Surrogate-model predictions

Within surrogate r2SCAN+rVV10, LaCuO₃(011̄2) grown on Ti₂AlC(0001) is found to have a work per unit area to separate the interface into two free surfaces of 8.94 J/m^2. Within surrogate r2SCAN+rVV10, Bi(011̄2) grown on LiZnP(110) (remark: this method failed a lab check: work of separation) is found to have a work per unit area to separate the interface into two free surfaces of 0.5 J/m^2. Within surrogate r2SCAN+rVV10, cubic CdSe(110) grown on RbCl(100) is found to have a work per unit area to separate the interface into two free surfaces of 0.22 J/m^2. HfRu(110) grown on Hf₅Te₄(110) was studied in surrogate r2SCAN+rVV10, where its work per unit area to separate the interface into two free surfaces equals 2.05 J/m^2. Within surrogate r2SCAN+rVV10, AgInSe₂(110) grown on SrMg₂N₂(101̄1) is found to have a work per unit area to separate the interface into two free surfaces of 0.72 J/m^2. Pnma Ca2SiO4(110) on P42/mnm GeO2(101) was studied in surrogate r2SCAN+rVV10, where its work per unit area to separate the interface into two free surfaces equals 0.61 J/m^2. Ni₃S₂(213̄1) grown on As(0001) was studied in surrogate r2SCAN+rVV10, where its work per unit area to separate the interface into two free surfaces equals 0.34 J/m^2. cubic TaN(100) grown on NaCl(100) was studied in surrogate r2SCAN+rVV10 (remark: this method failed a lab check: work of separation), where its work per unit area to separate the interface into two free surfaces equals 0.35 J/m^2. Within surrogate r2SCAN+rVV10, InAs(110) grown on hexagonal BN(0001) is found to have a work per unit area to separate the interface into two free surfaces of 0.26 J/m^2. t-ZrO₂(100) grown on AlSb(110) was studied in surrogate r2SCAN+rVV10, where its work per unit area to separate the interface into two free surfaces equals 1.23 J/m^2. TlInS₂(0001) grown on BaZnOS(001) was studied in surrogate r2SCAN+rVV10, where its work per unit area to separate the interface into two free surfaces equals 0.49 J/m^2. HfMo₂(100) grown on LaMg₃(100) was studied in surrogate r2SCAN+rVV10, where its work per unit area to separate the interface into two free surfaces equals 3.44 J/m^2.